Estimates, from a fitted model

Columns: ML-estimated mean atomic volume [Å³]; ML-estimated hardness [GPa]; ML-estimated Debye temperature Θ_D [K]; ML-estimated volume modulus [GPa]
Cmce Si4Hf2Co3, 13.50, 13.2, 443, 188
Bi0.06Lu1.94O3, 14.11, 11.5, 381, 155
CeCo11Zr, 13.17, 4.85, 348, 150
Fe6Ge4O17, 11.11, 9.2, 562, 152
SmSiIr, 19.25, 6.5, 246, 140
Pr3SiPO9, 13.15, 7.6, 437, 128
Ce2ReO2, 17.26, 8.4, 288, 125
Mn2GeO6, 9.42, 13.5, 680, 206
RbH4CoO2F4, 11.57, 1.81, 296, 25.9
CoBaAsHO5, 12.96, 3.64, 341, 63
NaBiF4, 14.33, 1.43, 283, 54
K2Zr0.8Hf0.2B2O6, 13.09, 6.3, 436, 62
K2PtC4S4O2, 21.9, 1.55, 185, 14.0
Nd1.9Dy0.1Tl, 30.0, 1.43, 164, 49.9
K3AsSe4, 31.3, 0.75, 158, 16.6
NaCePHO4F, 12.31, 5.2, 425, 72
Ba2H6Ru, 14.41, 2.88, 275, 41.7
Sr0.85Ba0.15Cl2, 28.5, 0.59, 233, 33.8
NaSnPd, 21.7, 2.71, 208, 53
TlCrAs2O7, 14.12, 4.89, 332, 54
Hg7Sb8Ru9, 19.54, 3.63, 236, 119
MgH2WO5, 11.20, 4.34, 373, 56
H2O11Ru2SY2, 11.15, 6.6, 429, 115
Na2Bi2B2O7, 13.04, 3.78, 313, 53
P-1 Cl2CoO3Sb2, 18.88, 1.68, 221, 30.4
YbTm, 36.7, 0.352, 130, 22.7
Tl2GeS3, 26.8, 0.64, 145, 20.7
W3P4Ti2O17 (No. 15), 12.70, 9.1, 398, 75
NdFeAs6H8C6O4, 15.62, 2.64, 218, 15.7
YbAlSi, 19.89, 5.1, 329, 75
HoCr6Se8, 19.50, 3.20, 248, 69
La21Co8Bi7N12, 22.6, 4.38, 233, 77